Estimates for ideal, clean interfaces

When Ta2Ni(110) on a GaSb(110) substrate is calculated with ML-estimated r2SCAN+rVV10 (remark: this method failed a lab check: work of separation), the W_sep is 2.85 J/m^2. When Ru(10-10) on a TiSi2(111) (Fddd) substrate is calculated with ML-estimated r2SCAN+rVV10, the W_sep is 4.65 J/m^2. When AgScSe2(0001) on an InGaZnO4(11-20) substrate is calculated with ML-estimated r2SCAN+rVV10, the W_sep is 0.96 J/m^2. We ran ML-estimated r2SCAN+rVV10 on ThSe(100) on a Fe2B(101) substrate and found that its W_sep is 2.7 J/m^2. When Tc(0001) on a Ca2Si(100) substrate is calculated with ML-estimated r2SCAN+rVV10 (remark: this method failed a lab check: work of separation), the W_sep is 2.06 J/m^2. We ran ML-estimated r2SCAN+rVV10 on R32 Ni3Se2(01-12) on Cc BiScO3(010) (remark: this method failed a lab check: work of separation) and found that its W_sep is 0.74 J/m^2. We ran ML-estimated r2SCAN+rVV10 on YZn(100) on a Cu2CdGeSe4(001) substrate (remark: this method failed a lab check: work of separation) and found that its W_sep is 2.73 J/m^2. We ran ML-estimated r2SCAN+rVV10 on Pna21 MgGeN2(010) on F-43m AlP(110) and found that its W_sep is 1.64 J/m^2.